Properties predicted by machine learning for real and hypothetical materials

With ML-hybrid DFT (HSE06), we obtain for monoclinic CsAsF6 in Cm a predicted band gap of 7.97 eV.

With ML-hybrid DFT (HSE06), we obtain for monoclinic Ge10Te15S3O2 in Cm a predicted band gap of 0.86 eV.

With ML-DFT (r2SCAN), we obtain for Ca5Au3 on top of silicon(111) a γ_int of 0.23 J/m².

Calculations on orthorhombic ZrNbNi6 in Pmm2 with ML-DFT (r2SCAN) yield an enthalpy of formation of -0.31 eV atom⁻¹.

With an ML model of the study of adsorption in HSE06 (starting from r2SCAN's structures), we obtain for a (0001)-oriented trigonal Gd2YN3 surface in P-3m1 a HSE06 adsorption energy of OH of -0.88 eV.

With ML-DFT (r2SCAN), we obtain for tetragonal SrPt2Zn2 in I4/mmm an enthalpy of formation of -0.75 eV atom⁻¹.

Calculations on a dilute As solute in hexagonal Y in P63/mmc with ML-DFT (r2SCAN) yield a ΔH_sol (elemental solute reference) of -2.20 eV.

With ML-r2SCAN+rVV10, we obtain for the I41md niobium arsenide (103)/P63/mmc dysprosium(10-11) interface (remark: this method failed a lab check) an ideal work of separation (W_sep) of 3.14 J/m².

With ML-r2SCAN+rVV10 with HSE06 band edges, we obtain for the point defect V_Te in monoclinic Sr4In2Te2S5 in C2/c (growth conditions most conducive to defect formation) (remark: further charges may be stable) an E_form (E_F at midgap) of 1.20 eV.

Calculations on a film of Fm-3m lead selenide (100) on R-3m bismuth telluride (0001) with ML-r2SCAN+rVV10 with HSE06 band edges yield a VBO (PbSe − Bi2Te3) of 0.83 eV.

Calculations on the I4/mmm tungsten disilicide (110)/P-3m1 Ag2BaS2(10-11) interface, coincidence cell 2 with ML-r2SCAN+rVV10 (remark: this method failed a lab check) yield an ideal work of separation (W_sep) of 1.14 J/m².

Calculations on a film of Immm K2PtS2(011) on Pm-3m barium stannate (100), coincidence cell 3 with ML-r2SCAN+rVV10 with HSE06 band edges yield a VBO (K2PtS2 − BaSnO3) of 2.02 eV.